A fitted model's guesses for possibly hypothetical materials (not simulated directly).

formula & method & remark & effective workfunction Φ_eff [eV] \\
\hline
crystalline TaAlN2 on amorphous HfSiO4 with 7 O/nm² between them & ML-r2SCAN & a learned potential made the glass; this method failed a lab check & 4.8 \\
crystalline TaN/amorphous HfSiO₄ & ML-r2SCAN & a learned potential made the glass; this method failed a lab check & 5.0 \\
Cd3Nb on amorphous HfO2 & ML-r2SCAN & a learned potential made the glass; this method failed a lab check & 3.8 \\
crystalline ScTaC₂/amorphous HfO₂ & ML-r2SCAN & a learned potential made the glass; this method failed a lab check & 4.4 \\